Machine-learning estimates, not calculations

[surrogate r²SCAN+rVV10] hexagonal Ta2AlC(0001)/rhombohedral NaErS2(0001) interface (remark: this method failed a lab check: work of separation): work of separation = 0.67 J/m^2
[surrogate r²SCAN+rVV10] fcc Ag(110)/orthorhombic Sr3Sn2O7(100) interface (remark: this method failed a lab check: work of separation): work of separation = 0.73 J/m^2
[surrogate r²SCAN+rVV10] hcp Tl(10-10)/columbite CaNb2O6(100) interface (remark: this method failed a lab check: work of separation): work of separation = 0.71 J/m^2
[surrogate r²SCAN+rVV10] Fm-3m YH2(110) on Fm-3m LaMg3(110): work of separation = 1.62 J/m^2